Estimates for ideal, clean interfaces

[ML-predicted r2SCAN+rVV10] Pd(001)–YB2(10−11) (aluminium diboride type) interface (remark: this method has passed no lab check, and failed one on pairs that react): work of separation = 3.8 J/m²